formula	symmetry	theory	result
CaMg₃Si₂Ag₁₂As₂	P-3m1	ML-r2SCAN	E_form -0.14 eV/atom
Co₂(SO₃)F₂	Pnma	ML-r2SCAN+U and HSE06	total (electronic + ionic) dielectric constant 6.6